A fitted model's guesses for materials that may not exist (not simulated directly):

| Crystal | Functional | Remark | Contact angle [deg] |
|---|---|---|---|
| film of Au (111) on Mn5Si3-type Ti$_5$Si$_3$ (10$\bar{1}$0) | ML-r²SCAN+rVV10 | this method failed a lab check | 0 |
| film of Ni (111) on B-type pentoxide-type Ta$_2$O$_5$ (110) | ML-r²SCAN+rVV10 | this method failed a lab check | 116 |
| Sr(111) on VN(001) (rock salt structure) | ML-r²SCAN+rVV10 | this method failed a lab check | 0 |
| Sn(100) on TiN(001) (rock salt structure) | ML-r²SCAN+rVV10 | this method failed a lab check | 37 |
| film of Al (111) on K2NiF4-type Sr$_2$TiO$_4$ (001) | ML-r²SCAN+rVV10 | this method failed a lab check | 86 |
| film of Ag (001) on rock salt-type NbC (001) | ML-r²SCAN+rVV10 | this method failed a lab check | 75 |
| film of TiAl (101) on Zr-terminated aluminium diboride-type ZrB$_2$ (0001) | ML-r²SCAN+rVV10 | this method failed a lab check | 21 |
| film of Mg (0001) on rhombohedral oxyfluoride-type YOF (0001) | ML-r²SCAN+rVV10 | this method failed a lab check | 123 |
| film of Sb (0001) on MnP-type PtSi (011) | ML-r²SCAN+rVV10 | this method failed a lab check | 0 |
| film of Al (111) on monazite-type LaPO$_4$ (010) | ML-r²SCAN+rVV10 | this method failed a lab check | 122 |
| film of Cu$_3$Au (111) on fluorite-type CeO$_2$ (111) | ML-r²SCAN+rVV10 | this method failed a lab check | 108 |
| Zr(0001) on Al-ended V2AlC(0001) (211 MAX structure) | ML-r²SCAN+rVV10 | this method failed a lab check | 26 |
| film of Mg (0001) on Al$_2$O$_3$ (11$\bar{2}$0) (corundum type) | ML-r²SCAN+rVV10 | this method failed a lab check | 65 |
| Al3Sc(111) on WC-ended W2C(110) (ζ-Fe2N structure) | ML-r²SCAN+rVV10 | this method failed a lab check | 0 |
| film of Ca (001) on TaN (001) (rock salt type) | ML-r²SCAN+rVV10 | this method failed a lab check | 0 |
| film of In (101) on rock salt-type LiCl (110) | ML-r²SCAN+rVV10 | this method failed a lab check | 114 |